Rough figures, taken from calculations and perturbed at random

compound  space group  case  method  remark  result
wurtzite GaN  -  Li_Ga-Li_i pair  approximate HSE06  -  E(0/-1) − E_VBM 0.19 eV
monoclinic HfO2  -  La on Hf's site next to N on O's site  approximate HSE06  La_Hf–N_O(+5) may not be converged; La_Hf–N_O(+4) may not be converged; the host may rearrange around La_Hf–N_O(+4)  transition level above valence band (+5/+4) 0.37 eV
alpha-Al2O3  -  Cl_O substitution paired with substitutional N on the O sublattice  approximate HSE06  -  +1/0 thermodynamic level (from VBM) 3.01 eV
diamond  -  Be on C's site next to Ge on C's site  approximate HSE06  -  0/-1 thermodynamic level (from VBM) 3.82 eV
HfZrO4  Pc  Y on the Hf site beside an Y_Hf substitution, an ordered alloy  approximate HSE06  the host may rearrange around Y_Hf–Y_Hf(+2); the host may rearrange around Y_Hf–Y_Hf(+1)  location of ε(+2/+1) above the valence band edge 0.78 eV
diamond cubic Si  Fd-3m  substitutional germanium on the silicon sublattice next to a Zn_Si substitution  approximate HSE06  -  transition level above valence band (-1/-2) 0.56 eV
α-quartz SiO2  P3221  K at an interstitial site directly beside B on the Si sublattice  approximate HSE06  -  (+1/0) level measured from the valence band maximum 1.41 eV
quartz-type GeO2  -  F_O-N_O complex  approximate HSE06  F_O–N_O(+1) has rearranged away from the named sites; F_O–N_O(0) has rearranged away from the named sites  E(+1/0) − E_VBM 1.06 eV
h-BN  P63/mmc  N on the B sublattice as a nearest neighbour of the N_B substitutional defect  approximate HSE06  the host may rearrange around N_B–N_B(-1)  location of ε(0/-1) above the valence band edge 4.82 eV
4H-SiC  P63mc  complex of an interstitial C atom and P at a site normally held by Si at nearest-neighbour separation  approximate HSE06  -  E(+2/+1) − E_VBM 1.43 eV
monoclinic Ga2O3  -  beryllium replacing a gallium atom paired with beryllium at a gallium site  approximate HSE06  the host may rearrange around Be_Ga–Be_Ga(+2); the host may rearrange around Be_Ga–Be_Ga(+1)  ε(+2/+1) − E_V 1.01 eV
β-Si3N4  -  Mg on the Si site beside C replacing a N atom  approximate HSE06  C_N–Mg_Si(+3) can rearrange into a lower defect; C_N–Mg_Si can rearrange into a lower defect  ε(+3/+2) referenced to the valence band edge 0.04 eV
fluorite CaF2  -  F vacancy  approximate HSE06  -  transition level above valence band (0/-1) 8.32 eV
monoclinic ZrO2  -  V_O vacancy beside substitutional silicon on the zirconium sublattice  approximate HSE06  -  transition level above valence band (+2/0) 3.76 eV
wurtzite AlN  -  nearest-neighbor pair of Ca at an Al site and a Be_Al substitution  approximate HSE06  -  0/-1 ionization level above the VBM 1.23 eV